Values estimated by a neural network for real and hypothetical materials (not first-principles results):

According to ML-r2SCAN+rVV10, TlWSe3 (P-1, no. 2) has a cohesive energy of 4.2 eV/atom.

At the ML-r2SCAN meta-GGA level, PdCo2Ni (P4/mmm) shows a cohesive energy of 4.5 eV/atom.